CaSc$_{2}$Se$_{4}$ has an ML-estimated bandgap of approximately 2.5 eV. SrNiB2O5 [C2] has an ML-estimated refractive index of approximately 1.75. AuGe$_{4}$ has an ML-estimated nanoindentation hardness of approximately 3.75 GPa. Zr2Mn has an ML-estimated formation enthalpy of approximately -0.18 eV per atom. DySi2C2 has an ML-estimated atomic volume of approximately 12.2 Å³. ZnCo$_{3}$Si has an ML-estimated Debye θ of approximately 543 K. EuGdO$_{3}$ has an ML-estimated volume modulus of approximately 130 GPa. AsNO has an ML-estimated formation enthalpy of approximately -0.31 eV per atom. CoH$_{2}$S$_{0.2}$O$_{1.8}$ has an ML-estimated bandgap of approximately 3.4 eV. Ba$_{2}$Cu$_{2}$Fe$_{12}$O$_{22}$ has an ML-estimated electronic dielectric constant of approximately 6.4. NaNiC$_{2}$ has an ML-estimated highest Raman-active frequency of approximately 1873 cm⁻¹. ErP$_{5}$ has an ML-estimated formation enthalpy of approximately -0.65 eV per atom. Rb$_{3.5}$Gd$_{2}$Cu$_{0.5}$Se$_{5}$ has an ML-estimated bandgap of approximately 1.9 eV. LaPrS$_{3}$ (No. 62) has an ML-estimated Youngs modulus of approximately 110 GPa. Ba$_{0.48}$Sr$_{0.52}$LaNiO$_{4}$ has an ML-estimated atomic volume of approximately 13.6 Å³. Ti2MnC (P6_3/mmc, no. 194) has an ML-estimated resistivity ρ of approximately 74 μΩ cm.